Estimated by a model fitted to DFT

When a Cl atom occupying a Se site paired with Te at a Se site in zinc-blende ZnSe is calculated with ML-predicted HSE06, the binding energy of the neutral pair is 0.11 eV.

When one Fe atom in place of a host Al atom and substitutional Ti on the Al site on neighbouring sites in wurtzite AlN is calculated with ML-predicted HSE06, the association energy for Fe_Al(-1) + Ti_Al(0) → Fe_Al–Ti_Al(-1) is 0.35 eV.

We ran estimated HSE06 on the first-neighbour pair formed by La substituting for Hf and one Ni atom in an interstitial position in monoclinic HfO2 (P21/c) and found that its reaction energy gain for La_Hf(-1) + Ni_i(-2) → La_Hf–Ni_i(-3) is 0.09 eV.

When the H_i defect next to Re substituting for Al in sapphire (Al2O3) is calculated with ML-predicted HSE06, the fixed-charge binding energy (q = +3) is -0.71 eV.